Estimates for ideal, clean interfaces

1. film of hexagonal nickel nitride (0001) on 413 MAX phase AlTi4N3(0001): estimated r²SCAN+rVV10 work of separation per unit area 6.13 J/m2
2. Fm-3m Cu(110) on I41/a SrZnF4(112): estimated r²SCAN+rVV10 (remark: this method failed a lab check: work of separation) work of separation per unit area 0.86 J/m2
3. C2/m Ta2Te3(20-1) on P-3m1 SrZn2P2(0001): estimated r²SCAN+rVV10 (remark: this method failed a lab check: work of separation) work of separation per unit area 0.4 J/m2
4. film of hexagonal cadmium selenide (10-10) on orthorhombic Ag2GeS3(110): estimated r²SCAN+rVV10 work of separation per unit area 0.48 J/m2
5. film of hexagonal sodium antimonide (0001) on rhombohedral indium monoselenide (0001): estimated r²SCAN+rVV10 work of separation per unit area 0.35 J/m2
6. film of pyrite cobalt disulfide (100) on cubic TiIr3(100): estimated r²SCAN+rVV10 work of separation per unit area 3.41 J/m2
7. film of tetragonal iron platinum (100) on orthorhombic Ag3Sn(100): estimated r²SCAN+rVV10 work of separation per unit area 2.67 J/m2
8. P-6m2 TaN(10-11) on Fm-3m RbI(100): estimated r²SCAN+rVV10 (remark: this method failed a lab check: work of separation) work of separation per unit area 0.54 J/m2
9. film of cubic silicon(100) on tetragonal calcium hydride iodide (001): estimated r²SCAN+rVV10 work of separation per unit area 0.28 J/m2
10. film of zinc-blende zinc telluride (100) on orthorhombic barium hydride (001): estimated r²SCAN+rVV10 work of separation per unit area 0.78 J/m2
11. film of hexagonal LaGa2(0001) on cubic rubidium hexachlorotellurate (111): estimated r²SCAN+rVV10 (remark: this method failed a lab check: work of separation) work of separation per unit area 2.85 J/m2
12. film of tetragonal lead titanate (100) on rhombohedral NaInS2(10-14): estimated r²SCAN+rVV10 work of separation per unit area 1.18 J/m2
13. film of monoclinic Bi2In4S9(001) on rhombohedral BiAlO3(11-20): estimated r²SCAN+rVV10 work of separation per unit area 0.96 J/m2
14. P6/mmm TaB2(10-11) on Pnma SnS(100): estimated r²SCAN+rVV10 (remark: this method failed a lab check: work of separation) work of separation per unit area 0.75 J/m2
15. P213 CoSi(100) on F-43m TaRuSb(100): estimated r²SCAN+rVV10 (remark: this method failed a lab check: work of separation) work of separation per unit area 3.01 J/m2
16. Fd-3m YNi2(111) on P3112 V6C5(0001): estimated r²SCAN+rVV10 work of separation per unit area 4.25 J/m2
17. P63/mmc La(0001) on R-3m Cs2O(0001): estimated r²SCAN+rVV10 (remark: this method failed a lab check: work of separation) work of separation per unit area 0.32 J/m2
18. film of fcc silver(111) on tetragonal Nb3B2(110): estimated r²SCAN+rVV10 work of separation per unit area 2.89 J/m2
19. film of fcc gold(111) on C40 niobium digermanide (10-10): estimated r²SCAN+rVV10 work of separation per unit area 2.39 J/m2
20. film of hexagonal barium nickelate (10-10) on trigonal gallium phosphate (10-10): estimated r²SCAN+rVV10 work of separation per unit area 0.48 J/m2
21. Pmmn Cu3Al(001) on Pnma BaBr2(101): estimated r²SCAN+rVV10 (remark: this method failed a lab check: work of separation) work of separation per unit area 0.45 J/m2
22. film of cubic germanium telluride (100) on orthorhombic palladium diselenide (001): estimated r²SCAN+rVV10 work of separation per unit area 0.55 J/m2
23. film of α-Ti3SiC2(10-12) on tetragonal chromium dioxide (100): estimated r²SCAN+rVV10 work of separation per unit area 3.39 J/m2
24. film of cubic titanium nickel tin (110) on orthorhombic Sr3GeO(100): estimated r²SCAN+rVV10 work of separation per unit area 1.52 J/m2